Estimated by a model fitted to DFT

{"formula": "film of bcc Na(111) on antiperovskite Ti₃AlC(100)", "xc": "ML-estimated r²SCAN+rVV10", "W_sep [J/m²]": 0.95}
{"formula": "film of tetragonal SrGa₄(112) on α-Pt₂Si(100)", "xc": "ML-estimated r²SCAN+rVV10", "W_sep [J/m²]": 2.24}
{"formula": "film of orthorhombic Co₂Si(101) on rhombohedral SbI₃(011̄2)", "xc": "ML-estimated r²SCAN+rVV10", "remark": "this method failed a lab check: work of separation", "W_sep [J/m²]": 1.59}
{"formula": "film of cubic VN(100) on tetragonal CdZnTe₂(100) [zincblende (110)]", "xc": "ML-estimated r²SCAN+rVV10", "remark": "this method failed a lab check: work of separation", "W_sep [J/m²]": 0.47}
{"formula": "C2/m Sr2Ru3O10(100) on I4/mcm Hf2Si(101)", "xc": "ML-estimated r²SCAN+rVV10", "W_sep [J/m²]": 3.43}
{"formula": "Re(0001) on WO2(100) (tugarinovite structure)", "xc": "ML-estimated r²SCAN+rVV10", "remark": "this method has passed no lab check, and failed one on pairs that react", "W_sep [J/m²]": 2.18}
{"formula": "film of orthorhombic ScAlN₂(110) [wurtzite (10-10)] on tetragonal Ga₂AsP(100) [zincblende (110)]", "xc": "ML-estimated r²SCAN+rVV10", "W_sep [J/m²]": 1.21}
{"formula": "film of fcc Rh(110) on hexagonal Ru(101̄0)", "xc": "ML-estimated r²SCAN+rVV10", "W_sep [J/m²]": 4.81}
{"formula": "film of cubic LaSb(100) on pyrochlore Gd₂Ti₂O₇(100)", "xc": "ML-estimated r²SCAN+rVV10", "remark": "this method failed a lab check: work of separation", "W_sep [J/m²]": 0.98}
{"formula": "film of hexagonal Ta₅N₆(0001) on hexagonal MoTe₂(0001)", "xc": "ML-estimated r²SCAN+rVV10", "remark": "this method failed a lab check: work of separation", "W_sep [J/m²]": 1.29}
{"formula": "film of fcc Pb(100) on tetragonal FePt(100)", "xc": "ML-estimated r²SCAN+rVV10", "W_sep [J/m²]": 2.33}
{"formula": "film of cubic LaRh₂(111) on kagome CoSn(0001)", "xc": "ML-estimated r²SCAN+rVV10", "W_sep [J/m²]": 3.41}
{"formula": "Fddd TiGe2(111) on P21/c TaON(111)", "xc": "ML-estimated r²SCAN+rVV10", "remark": "this method failed a lab check: work of separation", "W_sep [J/m²]": 1.02}
{"formula": "film of cubic Mo₃Ga(100) on cubic Tl₂PtCl₆(111)", "xc": "ML-estimated r²SCAN+rVV10", "remark": "this method failed a lab check: work of separation", "W_sep [J/m²]": 1.77}
{"formula": "film of orthorhombic Ag₃Sn(100) on perovskite SrBiO₃(011)", "xc": "ML-estimated r²SCAN+rVV10", "remark": "this method failed a lab check: work of separation", "W_sep [J/m²]": 0.94}
{"formula": "P63mc CdS(0001)B on Pnnm CaBr2(100)", "xc": "ML-estimated r²SCAN+rVV10", "W_sep [J/m²]": 0.45}
{"formula": "Fm-3m Rh(110) on Fd-3m NdMg2(111)", "xc": "ML-estimated r²SCAN+rVV10", "W_sep [J/m²]": 4.28}
{"formula": "film of hexagonal LaSeF(101̄2) on hexagonal CaAgAs(101̄0)", "xc": "ML-estimated r²SCAN+rVV10", "W_sep [J/m²]": 1.28}
{"formula": "film of tetragonal MoSi₂(001) on cubic RuSi(100)", "xc": "ML-estimated r²SCAN+rVV10", "remark": "this method failed a lab check: work of separation", "W_sep [J/m²]": 4.21}
{"formula": "Hf(0001)–Sb₂O₃(100) interface", "xc": "ML-estimated r²SCAN+rVV10", "remark": "this method failed a lab check: a work of adhesion's change between two substrates", "W_sep [J/m²]": 1.25}
{"formula": "CuAu(101) on Na2O(111) (antifluorite structure)", "xc": "ML-estimated r²SCAN+rVV10", "remark": "this method failed a lab check: a work of adhesion's change between two substrates", "W_sep [J/m²]": 0.64}
{"formula": "film of monoclinic ScNbO₄(010) on tetragonal AgInS₂(101)", "xc": "ML-estimated r²SCAN+rVV10", "W_sep [J/m²]": 0.55}
{"formula": "Pnnm PtGe2(010) on P212121 BaSiO3(001)", "xc": "ML-estimated r²SCAN+rVV10", "remark": "this method failed a lab check: work of separation", "W_sep [J/m²]": 0.95}
{"formula": "Fe(110)–LiNbO₃(112̄0) interface", "xc": "ML-estimated r²SCAN+rVV10", "remark": "this method failed a lab check: a work of adhesion's change between two substrates", "W_sep [J/m²]": 1.5}